Estimated by a model fitted to DFT

* β-Ga₂O₃, Li–N defect pair (Li_Ga–Nᵢ): ML-predicted DFT-HSE06 (remark: shallow levels aren't counted) (+2/+1) thermodynamic transition level below the conduction band edge 3.33 eV
* cubic Y₂O₃ (Ia-3, cubic), As–Na defect pair (As_O–Naᵢ): estimated DFT-HSE06 (remark: shallow levels aren't counted) (+6/+4) thermodynamic transition level below the conduction band edge 4.88 eV
* Hf1 O2 (Pca2₁, orthorhombic), C–Cu defect pair (C_Hf–Cuᵢ): ML-DFT-HSE06 (remark: shallow levels aren't counted) (+1/-1) thermodynamic transition level below the conduction band edge 2.17 eV
* zircon-type HfSiO₄, F–Sr defect pair (FO–SrHf): ML-estimated DFT-HSE06 (remark: shallow levels aren't counted) (-1/-3) thermodynamic transition level below the conduction band edge 0.96 eV
* ceria (CeO2) (Fm-3m), Fe on Ce's site next to Zn on Ce's site: ML-DFT-HSE06 (remark: shallow levels aren't counted) (-2/-3) thermodynamic transition level below the conduction band edge 1.59 eV
* monoclinic ZrO2 (P21/c), Cl on O's site next to I on O's site: ML-estimated DFT-HSE06 (remark: shallow levels aren't counted) (0/-1) thermodynamic transition level below the conduction band edge 0.24 eV
* wurtzite GaN (P63mc), Fe on Ga's site next to interstitial O: ML-estimated DFT-HSE06 (remark: shallow levels aren't counted) (0/-2) thermodynamic transition level below the conduction band edge 0.69 eV
* w-AlN, Mn–C defect pair (Mn_Al–Cᵢ): ML-estimated DFT-HSE06 (remark: shallow levels aren't counted) (+3/+2) thermodynamic transition level below the conduction band edge 4.61 eV
* 2H-WS₂ (P6₃/mmc, hexagonal), Mg–F defect pair (Mg_W–Fᵢ): ML-estimated DFT-HSE06 (remark: shallow levels aren't counted) (-2/-3) thermodynamic transition level below the conduction band edge 0.25 eV
* theta-Al₂O₃, Hf–Co defect pair (Hf_Al–Coᵢ): ML-DFT-HSE06 (remark: shallow levels aren't counted) (0/-1) thermodynamic transition level below the conduction band edge 0.65 eV
* B4 ZnO, vacancy–Fe defect pair (V_O–Feᵢ): ML-estimated DFT-HSE06 (remark: shallow levels aren't counted) (+2/+1) thermodynamic transition level below the conduction band edge 0.99 eV
* cubic In₂O₃, Ca–Mn defect pair (Ca_In–Mnᵢ): ML-predicted DFT-HSE06 (remark: shallow levels aren't counted) (+3/+2) thermodynamic transition level below the conduction band edge 1.54 eV